Estimated by a model fitted to DFT

crystal & system & functional & remark & energy of the 0/-1 transition above the valence band top [eV] \\
\hline
monoclinic HfO2 & Y on the Hf sublattice as a nearest neighbour of the Na interstitial & ML-predicted HSE06 & shallow levels aren't counted & 5.65 \\